Estimates for ideal, clean interfaces

* Fm-3m RbH(110) on F-43m Li2AgSb(110): estimated r2SCAN+rVV10 work of separation W_sep 0.67 J/m^2
* Tl(0001) coating on B-type pentoxide-type Ta2O5(110): estimated r2SCAN+rVV10 (remark: this method failed a lab check: a work of adhesion's change between two substrates) work of separation W_sep 0.67 J/m^2
* Fd-3m CoAl2O4(110) covered by R-3m NaTlO2(10-14): estimated r2SCAN+rVV10 work of separation W_sep 1.12 J/m^2
* R-3m TlErS2(0001) covered by P42/nmc Nb4O5(201): estimated r2SCAN+rVV10 (remark: this method failed a lab check: work of separation) work of separation W_sep 0.51 J/m^2
* P-3m1 MgCl2(0001) covered by Fm-3m CaTe(100): estimated r2SCAN+rVV10 work of separation W_sep 0.17 J/m^2
* Fd-3m ZnGa2O4(110) covered by P63/mmc Be(0001): estimated r2SCAN+rVV10 (remark: this method failed a lab check: work of separation) work of separation W_sep 1.85 J/m^2
* Pnma GdAlO3(100) covered by Pm-3n Nb3Au(110): estimated r2SCAN+rVV10 (remark: this method failed a lab check: work of separation) work of separation W_sep 2.5 J/m^2
* Immm Na2PtO2(011) covered by P42/mnm Ti2N(110): estimated r2SCAN+rVV10 (remark: this method failed a lab check: work of separation) work of separation W_sep 1.61 J/m^2
* Cc Cu2SiS3(010) on P213 FeSi(110): estimated r2SCAN+rVV10 work of separation W_sep 1.48 J/m^2
* I4/m Ti5Te4(110) on P-6m2 MoP(10-10): estimated r2SCAN+rVV10 work of separation W_sep 1.33 J/m^2
* Ca(111) coating on rock salt-type KBr(001): estimated r2SCAN+rVV10 (remark: this method failed a lab check: a work of adhesion's change between two substrates) work of separation W_sep 0.22 J/m^2
* Pm-3m YAg(110) covered by Pm-3m ScPt3(110): estimated r2SCAN+rVV10 work of separation W_sep 4.21 J/m^2
* Fd-3m ZrMo2(111) covered by C2/m Pt3Si(11-1): estimated r2SCAN+rVV10 work of separation W_sep 5.4 J/m^2
* Fd-3m LiGa(110) covered by Pm-3m YZn(111): estimated r2SCAN+rVV10 work of separation W_sep 1.93 J/m^2
* Pa-3 CuS2(100) covered by P4/mmm MnPt(001): estimated r2SCAN+rVV10 work of separation W_sep 3.28 J/m^2
* Fm-3m ZrC(100) covered by P213 RhSi(100): estimated r2SCAN+rVV10 work of separation W_sep 3.01 J/m^2
* Im-3m Cs(110) on R-3c InBO3(10-11): estimated r2SCAN+rVV10 (remark: this method failed a lab check: work of separation) work of separation W_sep 1.44 J/m^2
* R-3m MoB2(10-14) on I4/mmm Pt2Si(112): estimated r2SCAN+rVV10 work of separation W_sep 2.83 J/m^2
* Al(001) coating on scheelite-type HfGeO4(112): estimated r2SCAN+rVV10 (remark: this method failed a lab check: a work of adhesion's change between two substrates) work of separation W_sep 1.95 J/m^2
* Cmce FeSi2(201) covered by P-6m2 ZrTe(10-10): estimated r2SCAN+rVV10 (remark: this method failed a lab check: work of separation) work of separation W_sep 0.91 J/m^2
* P-3m1 Ba3MgNb2O9(01-11) on Fm-3m CaS(100): estimated r2SCAN+rVV10 work of separation W_sep 1.61 J/m^2
* F-43m CdTe(110) covered by P63/mmc BaAgSb(10-12): estimated r2SCAN+rVV10 work of separation W_sep 0.9 J/m^2
* P63/mmc NiSb(10-10) on Fd-3m LaMg2(111): estimated r2SCAN+rVV10 work of separation W_sep 2.31 J/m^2
* Pm-3m Ca3PN(110) covered by Pnma Ir2Si(001): estimated r2SCAN+rVV10 (remark: this method failed a lab check: work of separation) work of separation W_sep 2.21 J/m^2
* Pnnm Pd2B(101) covered by C2 Ni5Ge3(110): estimated r2SCAN+rVV10 work of separation W_sep 2.9 J/m^2
* F-43m CuBr(110) covered by I41md NbP(001): estimated r2SCAN+rVV10 (remark: this method failed a lab check: work of separation) work of separation W_sep 2.14 J/m^2
* Fm-3m Na2O(110) on I-42d CuGaS2(110): estimated r2SCAN+rVV10 work of separation W_sep 1.49 J/m^2
* P-3m1 BaMg2As2(0001) covered by P4/mmm MnPd(101): estimated r2SCAN+rVV10 (remark: this method failed a lab check: work of separation) work of separation W_sep 1.83 J/m^2
* Pnma MoO3(100) covered by Fd-3m C(100): estimated r2SCAN+rVV10 work of separation W_sep 2.12 J/m^2
* P21/c Pb2O3(10-1) covered by Im-3m Mo(110): estimated r2SCAN+rVV10 (remark: this method failed a lab check: work of separation) work of separation W_sep 4.02 J/m^2
* P63mc GaN(11-20) covered by Im-3m Nb(110): estimated r2SCAN+rVV10 (remark: this method failed a lab check: work of separation) work of separation W_sep 3.03 J/m^2
* Pnma Sr2Sn(100) covered by P63/mmc Zn(0001): estimated r2SCAN+rVV10 (remark: this method failed a lab check: work of separation) work of separation W_sep 1.08 J/m^2